Predictions of a model fitted to DFT for materials that may not exist.

We ran ML-r2SCAN+rVV10 on Ba2GaGeAs (No. 11) and found that its estimated band gap is 0.04 eV.